ML estimates for known or invented materials (not simulated directly):

Calculations on Pd12Ag6Ca21F8 in No. 127 with ML-DFT-r2SCAN yield a formation energy of -1.48 eV per atom. Calculations on the (0001) surface plane of Ga3Co4Be in No. 155 with ML-RPBE yield an adsorption energy of OH by RPBE of -0.30 eV. Calculations on the a-SiO2/a-HfO2 heterostructure with a ternary oxide interlayer of 50 cation% Nb and 50 cation% Ta with ML-DFT-r2SCAN (remark: a learned potential made the glass; this method failed a lab check; the HfO2 is largely crystalline) yield a threshold shift of -0.224 V. Calculations on orthorhombic perovskite LuNdO3 with ML-DFT-r2SCAN yield a mean lattice thermal conductivity with one isotope of each element at 300 K by the Boltzmann equation in r2SCAN of 2.45 W/(m K). Calculations on Al2O3–Y2O3 glass (81 mol% Al2O3, 19 mol% Y2O3) with ML-DFT-r2SCAN (remark: a learned potential made the glass) yield a static dielectric constant of 10.4. With ML-DFT-r2SCAN, we obtain for Au2Pd10CrAlZr in No. 225 a bulk modulus of 172 GPa. Calculations on P4/mmm MnPt(101) on P4/nmm ZrSiSe(001) with ML-r²SCAN+rVV10 (remark: this method failed a lab check) yield a work of separation of 1.24 J/m². With ML-DFT-r2SCAN, we obtain for the (110) surface plane of ZnFe2Pt2 in No. 139 an adsorption energy of C by r2SCAN of 2.55 eV. With an ML model of a dielectric-dependent hybrid + SOC, we obtain for the YxBi1−xInO3 (x = 0.5)/LaAlxSc1−xO3 (x = 0.75) interface on a (001) K0.5Na0.5Ta0.75Nb0.25O3 substrate (remark: this method failed a lab check) an electron barrier from the first layer into the second of 0.92 eV. Calculations on Mg3Mo7O24 in Pc with ML-r²SCAN+U yield a formation energy of -2.15 eV per atom. With an ML model of a dielectric-dependent hybrid + SOC, we obtain for the β-(InxGa1−x)2O3 (x = 0.125)/β-Al0.25In0.5Ga1.25O3 interface on a (001) β-Al0.5In0.25Ga1.25O3 substrate (remark: this method failed a lab check) an electron barrier from the first layer into the second of -0.02 eV. With ML-r²SCAN+rVV10, we obtain for YAmTl4Ag2Cl12 in R3 a mean electron effective mass of 13.9 electron masses. With ML-DFT-r2SCAN, we obtain for the (001) surface plane of AuFe2Zr6 in No. 139 a work function of 4.12 eV. With ML-DFT-HSE06, we obtain for CsGeSbTe3 in No. 156 an estimated band gap of 0.96 eV. With ML-DFT-HSE06, we obtain for Ca27SO53 in No. 107 an estimated band gap of 4.78 eV. Calculations on the (110) surface plane of Nb4SiS4 in No. 140 with ML-DFT-r2SCAN yield a work function of 5.70 eV. With ML-DFT-r2SCAN, we obtain for AgTlSi2O6 in No. 15 a mean electron effective mass of 0.52 electron masses. Calculations on Bi4V4MgCa3O20 in No. 14 (T = 300 K) with ML-DFT-r2SCAN yield an isotopically pure lattice thermal conductivity of 1.25 W/(m K). With ML-r²SCAN+rVV10 with HSE06 band edges, we obtain for Pbam Pb3O4(110) on Fm-3m CaF2(110) a valence offset (film less substrate) of 3.59 eV. Calculations on the (211) surface of OOs2B2 in P4/mbm with ML-DFT-r2SCAN yield a surface energy of 1.47 J/m². With ML-DFT-HSE06, we obtain for P on Se's site in AlSiSe3 in P-31m (remark: further charges may be stable) a transition level above valence band (+1/0) of 0.59 eV. With an ML model of an optimally tuned hybrid with spin-orbit coupling, we obtain for ThRb2TeO6 in No. 225 an estimated band gap of 5.87 eV. Calculations on the (10-1) surface plane of AuPt3La6 in No. 11 with ML-DFT-r2SCAN yield a surface energy of 0.72 J/m². With ML-r²SCAN and r²SCAN+rVV10, we obtain for CdTlCsTe3 in No. 9 a static dielectric constant of 12.9.